Crystal & Symmetry & Case & Method & Result \\
\hline
CuFe2Al3 & R-3m & - & ML-r2SCAN & modulus of the electron spin polarization P(EF) 0 % \\
SnIn5NbLa & Pm & - & ML-r2SCAN & predicted SOC-corrected band gap 0.0 eV \\
Ir2LaAs2 & I4/mmm & - & ML-r2SCAN & phonon free energy at 600 K -193 meV per atom \\
InCuLa & Pnma & - & ML-r2SCAN & real permittivity ε′ at 633 nm -1 \\
Rh8Mg2Sb & I4/mmm & - & ML-r2SCAN & reflectance (λ = 633 nm) 70 % \\
Cs3SiS3 & C2/m & at 300 K & ML-r²SCAN+rVV10 & wave-like tunneling share of κL in percent 23 \\
Pd18Fe2Zr4Y3Ca15 & Imm2 & - & ML-r2SCAN & shear sound velocity 2.1 km s⁻¹ \\
In6Cu6Ca & Immm & - & ML-r2SCAN & Im ε_inter at ħω = 1.25 eV 36 \\
Mn2MgCa4 & R-3m & - & ML-r2SCAN & energy width ΔE of the hyperbolic window 0.00 eV \\
Cr2WO2 & Immm & - & ML-PBEsol & net magnetic moment μ 0.00 μB per atom \\
MgLaSb & P4/mmm & - & ML-r2SCAN & volume 29 Å³/atom \\
HfAg2Se2Te & Cmc2_1 & - & ML-r²SCAN+rVV10 and r²SCAN & largest piezoelectric energy harvesting (PEH) figure of merit 0.8 GPa \\